# Neural-network predictions for known or invented materials (not first-principles results)

ML-r2SCAN+rVV10 gives La$_{2}$SrO$_{4}$ (space group #227) an enthalpy of formation of -3.49 eV/atom.
ML-r2SCAN+rVV10 with HSE06 band edges predicts that cubic CdSe (110)/KTbS$_{2}$ (0001), fit 2 (remark: 4f levels left out) has a valence-band edge of CdSe above that of KTbS$_{2}$ of -1.63 eV.
ML-r2SCAN+rVV10 gives Sb$_{3}$AsOSe (space group #11) an estimated bandgap energy of 0.00 eV.
ML-r2SCAN+rVV10 gives Nd$_{3}$S$_{2}$Br$_{5}$ (space group #62) (remark: 4f levels left out) an estimated bandgap energy of 3.22 eV.
ML-r²SCAN predicts that Ba$_{6}$Cs$_{7}$F$_{19}$ (space group #14) has a hole effective mass m$_{h}$* of 11.1 mₑ.
ML-HSE gives Al$_{2}$MgN$_{2}$ (space group #166) an optical dielectric constant of 5.84.
ML-r²SCAN predicts that a (10$\bar{1}$)-oriented Ga$_{2}$Ho$_{2}$Ge$_{3}$ surface (space group #12) has a workfunction of 4.00 eV.
ML-r2SCAN+rVV10 with HSE06 band edges predicts that Bi (0001) on a NaHF$_{2}$ (01$\bar{1}$2) substrate (remark: this method failed a lab check) has an n-type barrier height of 3.46 eV.